Estimates, from a fitted model

For each compound: ML-estimated forbidden gap [eV]; ML-estimated point of fusion [K]
Zn3AlAs3, 1.3, 1300
BaHo2CdO5, 4.0, 2100
La2NiPO6, 3.5, 2000
Ag8O6Si, 1.7, 1100
SrGd2PdO5, 2.6, 2200
C0.15Si0.85O, 5.5, 1300
I4/mcm InSe0.9S0.1, 1.2, 1100
AsFO2, 4.8, 570
La0.6Nd0.4VO4, 3.4, 1900
SiHg2Se4, 1.6, 980
K3In3Ge7Se20, 2.2, 910
Ga2Se0.64Te2.36, 1.2, 1100
CdTe0.75S0.25, 1.5, 1300
KCd4Sb3, 0.37, 790
Cu1.9Ni0.1O (No. 224), 2.4, 1500
SbH8IN3.96O0.04, 2.9, 510